Machine-learning estimates, not calculations

Zn₃P₂(001) on an InGaP₂(001) [zincblende (100)] substrate; ML-r²SCAN+rVV10; work of separation 1.13 J/m²
V(110) on a Na₂Se(111) substrate; ML-r²SCAN+rVV10 (remark: this method failed a lab check: work of separation); work of separation 0.68 J/m²